| crystal | theory | remark | work of separation [J/m²] |
|---|---|---|---|
| P4/mcc NbTe4(110) on P-42m AgIn5Se8(001) | ML-r2SCAN+rVV10 | this method failed a lab check | 0.4 |
| NaTmS₂(101̄4) on CdCN₂(011̄2) | ML-r2SCAN+rVV10 | this method failed a lab check | 0.7 |
| P-3m1 HfS2(0001) on I-42d CuGaSe2(101) | ML-r2SCAN+rVV10 | this method failed a lab check | 0.2 |
| Pnma NiSi(111) on Aem2 Bi2TeO5(100) | ML-r2SCAN+rVV10 | this method failed a lab check | 1.3 |
| Ta₂O₅(100) on AlInN₂(010) [wurtzite (10-10)] | ML-r2SCAN+rVV10 | this method failed a lab check | 1.4 |
| Si(111) on ZnO(112̄0), fit 2 | ML-r2SCAN+rVV10 | this method failed a lab check | 2.3 |
| Pm-3m HoTl(110) on I-42m Cu2ZnSiTe4(001) | ML-r2SCAN+rVV10 | this method failed a lab check | 1.4 |
| c-BN(110) on BaMg₂P₂(0001) | ML-r2SCAN+rVV10 | this method failed a lab check | 0.6 |